Note: every value here is a machine-learned estimate of the named method's result; none was calculated or measured. Some random noise has been added.

The ML-estimated r2SCAN+rVV10 functional places the work of separation for B-type pentoxide-type Nb2O5(111) coated with W(110), with 7.9 atoms of F per square nanometre at the boundary (remark: this method failed a lab check: a work of adhesion's change between two substrates) at 0.9 J/m².
Applied to LiF(001) (rock salt structure) coated with Sn(100), with F at a coverage of 0.38 ML at the boundary (remark: this method failed a lab check: a work of adhesion's change between two substrates), ML-estimated r2SCAN+rVV10 gives the film-substrate work of separation (including relaxation, with the impurity remaining on the surface where it is more stable) as about 0.5 J/m².
For the separation energy per unit area (after relaxation, impurity kept on the side that minimizes the energy) for the Ag(111)/calcium hexaboride-type YB6(111) stack with 6.9 atoms of S per square nanometre between the layers (remark: this method has passed no lab check, and failed one on pairs that react), the ML-estimated r2SCAN+rVV10 value is 0.6 J/m2.
Q: What is the ML-estimated r2SCAN+rVV10 relaxed work of separation for the In(101)/TaN-ended ε-Fe2N-type Ta2N(-12-11) boundary decorated with 3.9 atoms of B per square nanometre (remark: this method has passed no lab check, and failed one on pairs that react)? A: 1.71 J/m2.
The table lists the ML-estimated r2SCAN film-substrate work of separation (including relaxation, with the impurity remaining on the surface where it is more stable) for TiN(001) on Zr-ended ZrB2(0001) (aluminium diboride structure) with B at 4.8 atoms per nm² between them (remark: not checked against measurements) as 2.82 J/m2.
Result for Au(001)/IrO2(110) (rutile structure) with 1/3 ML of C between film and substrate (remark: not checked against measurements), ML-estimated r2SCAN level, relaxed separation work (lower of the values for leaving the impurity on the film or on the substrate): about 0.81 J/m².
When the Ir(111)/spinel-type ZnGa2O4(001) stack with S at 2.9 atoms per nm² between the layers (remark: this method failed a lab check: a work of adhesion's change between two substrates) is treated with ML-estimated r2SCAN+rVV10, the work of separation is about 0.6 J/m2.
The ML-estimated r2SCAN prediction for the relaxed adhesion energy (work per area to split the interface, minimized over which surface keeps the impurity) of Ru(0001) on Hf-ended HfB2(0001) (aluminium diboride structure) with 13.5 atoms/nm² of Cl where the two meet (remark: not checked against measurements) is 0.72 J/m2.
In the ML-estimated r2SCAN+rVV10 description of an interface holding 0.62 ML of Mn between Pb(001) and Ta-ended TaB2(0001) (aluminium diboride structure) (remark: this method has passed no lab check, and failed one on pairs that react), the film-substrate work of separation (including relaxation, with the impurity remaining on the surface where it is more stable) is about 3.1 J/m2.
